Rough figures, taken from calculations and perturbed at random.

The predicted impurity segregation energy (interface minus bulk GaAs) for Ge in place of Ga or In at the interface of In0.5Ga0.5P on GaAs(001) (1.56×10¹⁴ per cm²), using approximate HSE06, is -0.01 eV.
With approximate r2SCAN, the energy of transfer from bulk Si0.25Ge0.75 to bulk germanium for Zn_Ge or Zn_Si at the Ge/Si0.25Ge0.75(001) heterointerface (1.59×10¹⁴ per cm²) (remark: the alloy is an ordered stand-in) is about -0.06 eV.
Going by approximate r2SCAN+rVV10 with HSE06 band edges, the CBM of the top layer relative to the bottom layer for the PtTeSe/ZrSe2 vdW heterojunction should be -0.08 eV.
With approximate PBE0, the pair binding energy for Zr_Si^0 + O_i^2- -> (Zr_Si–O_i)^2- (positive = bound) for Zr on Si's site next to interstitial O in alpha-quartz SiO2 (P3221) is 1.42 eV.
We report the approximate r2SCAN+rVV10 with HSE06 band edges VBM of the bottom layer relative to the top layer for the W0.5Mo0.5Te2/PtTe2 vdW heterojunction (remark: this method failed a lab check: barrier for holes) as about 0.33 eV.
